Surrogate-model predictions

I4/mcm W2B(001) deposited on P4_2/mnm SnO2(100) by estimated r²SCAN+rVV10 (remark: this method failed a lab check: work of separation) => work of separation 3.8 J/m²
Hf(0001) on YTaO4(010) (M′-fergusonite structure) by estimated r²SCAN+rVV10 (remark: this method failed a lab check: a work of adhesion's change between two substrates) => work of separation 1.7 J/m²
Fm-3m RbF(100) deposited on R-3m RbLaS2(10-14) by estimated r²SCAN+rVV10 => work of separation 0.4 J/m²
P-6m2 TaN(10-11) on P63/mcm Hf5Ge3(10-11) by estimated r²SCAN+rVV10 => work of separation 3.9 J/m²
I4/mmm Ca2ZnN2(001) deposited on P4_2/mmc PtS(110) by estimated r²SCAN+rVV10 => work of separation 1.3 J/m²
I4/mcm Mo5Si3(100) deposited on I4/mmm In(001) by estimated r²SCAN+rVV10 => work of separation 2.5 J/m²
P6/mmm HfB2(0001) deposited on P2_1 Te2O5(001) by estimated r²SCAN+rVV10 (remark: this method failed a lab check: work of separation) => work of separation 4.1 J/m²
I-42d AgGaTe2(110) on R-3m RbTbS2(10-14) by estimated r²SCAN+rVV10 => work of separation 0.4 J/m²
C2/m Nb6C5(021) deposited on Fm-3m HoS(100) by estimated r²SCAN+rVV10 => work of separation 1.9 J/m²
P6_3mc GaN(10-10) deposited on P4/mmm K2PtCl4(001) by estimated r²SCAN+rVV10 => work of separation 0.3 J/m²
Fm-3m Au(111) on I4/mmm Gd2BiO2(001) by estimated r²SCAN+rVV10 => work of separation 2.6 J/m²
P6_3/mmc Sc2O2S(0001) deposited on P-3m1 Ge2As2Te5(0001) by estimated r²SCAN+rVV10 => work of separation 0.3 J/m²
Fm-3m Pd(100) on P-6m2 NbN(10-12) by estimated r²SCAN+rVV10 => work of separation 4.5 J/m²
P-3m1 Mg3Nb6O11(10-10) deposited on Pna2_1 ZnCl2(100) by estimated r²SCAN+rVV10 => work of separation 1.4 J/m²
P-4m2 AlInP2(112) [zincblende (110)] deposited on Pm-3m BaZrO3(110) by estimated r²SCAN+rVV10 => work of separation 1.5 J/m²
P-3m1 Mg3Sb2(10-11) on R-3m TlSbTe2(01-12) by estimated r²SCAN+rVV10 => work of separation 0.5 J/m²